Q: What does ML-HSE06+SOC give for the InAlP (In content 68.75%)/CdMgSe (Cd content 43.75%) heterojunction on a (001) InP substrate (remark: this method failed a lab check)?
A: The hole barrier from In0.6875Al0.3125P into Cd0.4375Mg0.5625Se is 0.76 eV.

Q: What does ML-HSE06+SOC give for the GaAsP (P content 18.75%)/InGaAs (In content 31.25%) heterojunction on a (001) InP substrate (remark: this method failed a lab check)?
A: The hole barrier from GaAs0.8125P0.1875 into In0.3125Ga0.6875As is 0.07 eV.

Q: What does ML-HSE06+SOC give for the InAsP (P content 43.75%)/InAlAs (In content 75%) heterojunction on a (001) InP substrate (remark: this method failed a lab check)?
A: The hole barrier from InAs0.5625P0.4375 into In0.75Al0.25As is -0.03 eV.

Q: What does ML-HSE06+SOC give for GaAs0.6875P0.3125/In0.5Al0.125Ga0.375As0.625P0.375 on In0.5Ga0.5P(001) (remark: this method failed a lab check)?
A: The hole barrier from GaAs0.6875P0.3125 into In0.5Al0.125Ga0.375As0.625P0.375 is 0.02 eV.

Task: estimate the ML-HSE06+SOC result for the Al0.5625Ga0.4375As0.0625Sb0.9375/InGaAs (In content 25%) heterojunction on a (001) GaSb substrate (remark: this method failed a lab check).
Answer: hole barrier from Al0.5625Ga0.4375As0.0625Sb0.9375 into In0.25Ga0.75As 0.04 eV

Q: What does ML-HSE06+SOC give for the In0.1875Al0.375Ga0.4375As/Al0.125Ga0.875As0.8125Sb0.1875 heterojunction on a (001) GaAs substrate (remark: this method failed a lab check)?
A: The hole barrier from In0.1875Al0.375Ga0.4375As into Al0.125Ga0.875As0.8125Sb0.1875 is -0.37 eV.

Task: estimate the ML-HSE06+SOC result for the In0.125Ga0.875As0.6875P0.3125/InAlAs (In content 31.25%) heterojunction on a (001) GaAs substrate (remark: this method failed a lab check).
Answer: hole barrier from In0.125Ga0.875As0.6875P0.3125 into In0.3125Al0.6875As 0.13 eV

Task: estimate the ML-HSE06+SOC result for the InGaAs (In content 75%)/In0.125Al0.75Ga0.125As0.5Sb0.5 heterojunction on a (110) InP substrate (remark: this method failed a lab check).
Answer: hole barrier from In0.75Ga0.25As into In0.125Al0.75Ga0.125As0.5Sb0.5 -0.03 eV

Task: estimate the ML-HSE06+SOC result for the InAlP (In content 37.5%)/Al0.4375Ga0.5625As0.4375P0.5Sb0.0625 heterojunction on a (110) In0.3125Ga0.6875As substrate (remark: this method failed a lab check).
Answer: hole barrier from In0.375Al0.625P into Al0.4375Ga0.5625As0.4375P0.5Sb0.0625 -0.49 eV

Q: What does ML-HSE06+SOC give for the GaAs/Zn0.875Mg0.125S0.6875Te0.3125 heterojunction on a (001) Si0.5Ge0.5 substrate (remark: this method failed a lab check)?
A: The hole barrier from GaAs into Zn0.875Mg0.125S0.6875Te0.3125 is 0.62 eV.

Q: What does ML-HSE06+SOC give for the In0.25Ga0.75As0.3125Sb0.6875/CdSeTe (Te content 43.75%) heterojunction on a (110) GaSb substrate (remark: this method failed a lab check)?
A: The hole barrier from In0.25Ga0.75As0.3125Sb0.6875 into CdSe0.5625Te0.4375 is 0.82 eV.

Q: What does ML-HSE06+SOC give for the In0.25Al0.1875Ga0.5625As/GaAsSb (Sb content 31.25%) heterojunction on a (001) GaAs substrate (remark: this method failed a lab check)?
A: The hole barrier from In0.25Al0.1875Ga0.5625As into GaAs0.6875Sb0.3125 is -0.48 eV.

Q: What does ML-HSE06+SOC give for the Hg0.625Cd0.375Se0.125Te0.875/ZnCdTe (Zn content 18.75%) heterojunction on a (001) CdTe substrate (remark: this method failed a lab check)?
A: The hole barrier from Hg0.625Cd0.375Se0.125Te0.875 into Zn0.1875Cd0.8125Te is 0.26 eV.

Q: What does ML-HSE06+SOC give for the InAsP (P content 50%)/In0.4375Ga0.5625As0.5Sb0.5 heterojunction on a (001) InP substrate (remark: this method failed a lab check)?
A: The hole barrier from InAs0.5P0.5 into In0.4375Ga0.5625As0.5Sb0.5 is -0.67 eV.

Task: estimate the ML-HSE06+SOC result for the In0.75Al0.25As0.4375P0.5625/InAlSb (In content 62.5%) heterojunction on a (001) InP substrate (remark: this method failed a lab check).
Answer: hole barrier from In0.75Al0.25As0.4375P0.5625 into In0.625Al0.375Sb -1.23 eV

Task: estimate the ML-HSE06+SOC result for the InGaAs (In content 18.75%)/ZnSTe (Te content 56.25%) heterojunction on a (001) GaAs0.875Sb0.125 substrate (remark: this method failed a lab check).
Answer: hole barrier from In0.1875Ga0.8125As into ZnS0.4375Te0.5625 0.32 eV

Q: What does ML-HSE06+SOC give for Al0.9375In0.0625P/GaAs0.25P0.75 on AlAs0.4375P0.5625(001) (remark: this method failed a lab check)?
A: The hole barrier from Al0.9375In0.0625P into GaAs0.25P0.75 is -0.69 eV.

Task: estimate the ML-HSE06+SOC result for the In0.5625Al0.1875Ga0.25As/AlAsSb (Sb content 68.75%) heterojunction on a (001) AlSb substrate (remark: this method failed a lab check).
Answer: hole barrier from In0.5625Al0.1875Ga0.25As into AlAs0.3125Sb0.6875 -0.01 eV

Task: estimate the ML-HSE06+SOC result for the AlGaN (Al content 18.75%)/In0.125Al0.375Ga0.5N heterojunction on a (0001) InN substrate (remark: this method failed a lab check).
Answer: hole barrier from Al0.1875Ga0.8125N into In0.125Al0.375Ga0.5N 0.08 eV

Task: estimate the ML-HSE06+SOC result for In0.1875Ga0.8125As0.75P0.25/In0.25Ga0.75As0.4375P0.5625 on GaAs(001) (remark: this method failed a lab check).
Answer: hole barrier from In0.1875Ga0.8125As0.75P0.25 into In0.25Ga0.75As0.4375P0.5625 0.16 eV

Task: estimate the ML-HSE06+SOC result for In0.75Al0.25As/AlAs0.875P0.125 on InP(110) (remark: this method failed a lab check).
Answer: hole barrier from In0.75Al0.25As into AlAs0.875P0.125 0.39 eV

Q: What does ML-HSE06+SOC give for AlSb/In0.25Al0.75As0.25Sb0.75 on InAs(001) (remark: this method failed a lab check)?
A: The hole barrier from AlSb into In0.25Al0.75As0.25Sb0.75 is 0.00 eV.

Task: estimate the ML-HSE06+SOC result for the AlAsP (P content 93.75%)/AlAsP (P content 43.75%) heterojunction on a (001) GaAs substrate (remark: this method failed a lab check).
Answer: hole barrier from AlAs0.0625P0.9375 into AlAs0.5625P0.4375 -0.17 eV

Task: estimate the ML-HSE06+SOC result for Ge/In0.4375Ga0.5625As0.9375Sb0.0625 on InP(001) (remark: this method failed a lab check).
Answer: hole barrier from Ge into In0.4375Ga0.5625As0.9375Sb0.0625 0.56 eV